Estimated by a model fitted to DFT

At the ML-estimated r2SCAN+rVV10 level, Nd(0001)/Ir₂Si(001) shows a work of separation per unit area of 3.96 J/m².
At the ML-estimated r2SCAN+rVV10 level, TiAl₃(101)/Ta₅Ge₃(110) shows a work of separation per unit area of 4.28 J/m².
At the ML-estimated r2SCAN+rVV10 level, BaS₃(100)/BeO(11-20) shows a work of separation per unit area of 0.36 J/m².
According to ML-estimated r2SCAN+rVV10, MoB(001)/Ta(100) has a work of separation per unit area of 5.11 J/m².
At the ML-estimated r2SCAN+rVV10 level, HfSiS(001)/Ti₃AlN(110) shows a work of separation per unit area of 2.3 J/m².
At the ML-estimated r2SCAN+rVV10 level, Bi₂O₃(010) (bismite structure) covered by Ga(010) (remark: this method failed a lab check: a work of adhesion's change between two substrates) shows an interface separation energy of 0.88 J/m².
At the ML-estimated r2SCAN+rVV10 level, Rh(100)/hexagonal YSi₂(10-11) shows a work of separation per unit area of 4.62 J/m².
At the ML-estimated r2SCAN+rVV10 level, Ho(0001)/BaS(100) (remark: this method failed a lab check: work of separation) shows a work of separation per unit area of 0.93 J/m².
At the ML-estimated r2SCAN+rVV10 level, Y₂C₃(100)/La₂O₂Se(01-11) (remark: this method failed a lab check: work of separation) shows a work of separation per unit area of 1 J/m².
At the ML-estimated r2SCAN+rVV10 level, Zr₂InN(0001)/Ti₂InN(0001) shows a work of separation per unit area of 4.02 J/m².
According to ML-estimated r2SCAN+rVV10, Ag(111)/ZrAl₃(001) has a work of separation per unit area of 2.32 J/m².
At the ML-estimated r2SCAN+rVV10 level, P63/mmc Dy(10-10) on Pm-3m ErMg(100) shows a work of separation per unit area of 2.16 J/m².
According to ML-estimated r2SCAN+rVV10, TaNi₂(001)/ThOTe(001) (remark: this method failed a lab check: work of separation) has a work of separation per unit area of 1.29 J/m².
At the ML-estimated r2SCAN+rVV10 level, K₂Te(110)/Li₃NbO₄(110) shows a work of separation per unit area of 0.52 J/m².
At the ML-estimated r2SCAN+rVV10 level, HfSe₂(0001)/RbAlF₄(100) shows a work of separation per unit area of 0.21 J/m².
At the ML-estimated r2SCAN+rVV10 level, P63/mmc Ta4AlC3(0001) on Fm-3m BaO(100) (remark: this method failed a lab check: work of separation) shows a work of separation per unit area of 1.13 J/m².
At the ML-estimated r2SCAN+rVV10 level, P63/mmc TaS2(0001) on P63/mmc La(0001) shows a work of separation per unit area of 2.6 J/m².
According to ML-estimated r2SCAN+rVV10, NaCl(110) (rock salt structure) covered by NiAl(110) (remark: this method failed a lab check: a work of adhesion's change between two substrates) has an interface separation energy of 0.4 J/m².
According to ML-estimated r2SCAN+rVV10, Hf₃Si₂(100)/ZnP₂(001) (remark: this method failed a lab check: work of separation) has a work of separation per unit area of 2.56 J/m².
At the ML-estimated r2SCAN+rVV10 level, InTaO₄(−111) (wolframite structure) covered by V(110) (remark: this method failed a lab check: a work of adhesion's change between two substrates) shows an interface separation energy of 3.05 J/m².
According to ML-estimated r2SCAN+rVV10, Pa-3 PdAs2(100) on Cmcm ZrSi(010) has a work of separation per unit area of 1.8 J/m².
According to ML-estimated r2SCAN+rVV10, V₂C(111) (ζ-Fe2N structure) covered by Ni(111) (remark: this method has passed no lab check, and failed one on pairs that react) has an interface separation energy of 3.93 J/m².
According to ML-estimated r2SCAN+rVV10, LaPd₃(100)/Ti₄O₅(001) has a work of separation per unit area of 2.48 J/m².
At the ML-estimated r2SCAN+rVV10 level, ThRh₃(110)/W₅Si₃(110) shows a work of separation per unit area of 5.06 J/m².
At the ML-estimated r2SCAN+rVV10 level, NdZn(110)/RbSmO₂(10-14) (remark: this method failed a lab check: work of separation) shows a work of separation per unit area of 1.2 J/m².
According to ML-estimated r2SCAN+rVV10, KZnF₃(100)/PbZrO₃(001) has a work of separation per unit area of 1.67 J/m².
According to ML-estimated r2SCAN+rVV10, TiAl₃(001)/Ni₂Ge(001) has a work of separation per unit area of 4.26 J/m².
At the ML-estimated r2SCAN+rVV10 level, MgCu₂(111)/NiMnSb(100) shows a work of separation per unit area of 2.88 J/m².
At the ML-estimated r2SCAN+rVV10 level, P6/mmm ZrB2(0001) on P63/mmc Zr(0001) shows a work of separation per unit area of 8.02 J/m².
At the ML-estimated r2SCAN+rVV10 level, TiC(001) (rock salt structure) covered by Zr(0001) (remark: this method has passed no lab check, and failed one on pairs that react) shows an interface separation energy of 3.63 J/m².
According to ML-estimated r2SCAN+rVV10, MnPt(110)/PtGe(001) has a work of separation per unit area of 2.77 J/m².
At the ML-estimated r2SCAN+rVV10 level, P63/mmc NiSb(10-10) on Im-3m Na(111) shows a work of separation per unit area of 1.39 J/m².